orthorhombic BaCrO(AsO₄) (P2₁2₁2₁, #19)
functional: ML-hybrid DFT (HSE06)
predicted bandgap: 3.9 eV

monolayer PdS2 on Cu(111)
functional: ML-r2SCAN+rVV10
work of adhesion W_adh for rigid separation: 1.3 J/m^2

cubic MgTe₂ (Pa-3, #205), Te-site Bi, in the growth limit that most favours this defect
functional: ML-r2SCAN+rVV10 with HSE06 band edges
remark: further charges may be stable
energy of defect formation with the Fermi level at the gap centre: 1.4 eV

monoclinic K₃UN₄ (P2/c, #13)
functional: ML-DFT (r2SCAN)
hole effective mass mh*: 2.9 mₑ

tetragonal Sm₃Cu₄N₄ (P4₁2₁2, #92)
functional: ML-DFT (r2SCAN)
electron-phonon resistivity at 300 K: 56 μΩ-cm

Sr4Nb3Mo2P2O19 (P4/mcc)
functional: ML-DFT (r2SCAN)
remark: without LO-TO splitting
maximum zone-center phonon frequency (no LO-TO splitting): 1022 cm^-1

film of PbS(110) (Fm-3m) on BaSnO₃(110) (Pm-3m), fit 3
functional: ML-r2SCAN+rVV10 with HSE06 band edges
valence-band edge of the film above that of the substrate: 2.7 eV

tetragonal MgCu₄Sb₂ (113) (P4/mmm, #123)
functional: ML-r2SCAN+rVV10
surface energy per unit area: 0.8 J/m^2

hexagonal BaRhCu (P-6m2, #187)
functional: ML-DFT (r2SCAN)
formation energy: -0.1 eV per atom

orthorhombic HfGeS₄ (Cmc2₁, #36), pair of Ge_Hf and Hf_Ge antisite defects, charge: 0
functional: ML-r2SCAN+rVV10
swap energy ΔE_swap for two nearby atoms: 1.1 eV

rhombohedral SrPt(AlO₃)₂ (R-3, #148), at T = 300 K
functional: ML-DFT (r2SCAN)
lattice contribution to thermal conductivity in the isotopically pure limit: 11 W/mK

tetragonal Nb₈Cu₈Pd₃ (P4/mmm, #123)
functional: ML-DFT (r2SCAN)
G: 56 GPa

tetragonal Ti₄Ca₃Al₉ (101) (P4/mmm, #123)
functional: ML-DFT (r2SCAN)
Cl adsorption energy (r2SCAN): -2.7 eV

monoclinic AgHg₂InS₄ (Cm, #8), In-site Mg
functional: an ML model of the study of a defect (r2SCAN+rVV10, against HSE06's band edges)
remark: further charges may be stable
defect formation energy (DFE) with EF at the center of the band gap, under defect-favoring growth conditions: 0.5 eV

amorphous As47Al40La13 oxide
functional: an ML model of a learned potential
density (d): 3.8 g/cm^3

amorphous Cu61Si21K14Sr4 oxide
functional: ML-r2SCAN+rVV10
remark: a learned potential made the glass
tensile modulus: 53 GPa

monoclinic K₂SrMgCl₆ (P2₁/c, #14)
functional: ML-r2SCAN+rVV10
effective mass of electrons: 0.4 mₑ

monolayer ZrSe2 on MoSi2(110)
functional: ML-r2SCAN+rVV10
work of adhesion W_adh for rigid separation: 0.9 J/m^2

MnSi (P21/c)
functional: ML-DFT (r2SCAN)
plasma frequency ωp: 2.4 eV

monoclinic B₂₃C₁₈N₂₃ (Cm, #8)
functional: ML-DFT (r2SCAN)
G: 77 GPa

orthorhombic LuMg₂O₂(PO₄) (Cmcm, #63), (130) facet
functional: ML-DFT (r2SCAN)
valence band maximum below the vacuum level: 5.9 eV

amorphous Y38V35Si27 oxide
functional: an ML model of a learned potential
density (d): 4.1 g/cm^3

amorphous Hf47Si46Pt7 oxide
functional: ML-DFT (r2SCAN)
remark: a learned potential made the glass
εs: 10

tetragonal FePd₄Au (111) (P4/mmm, #123)
functional: ML-DFT (r2SCAN)
work function: 4.8 eV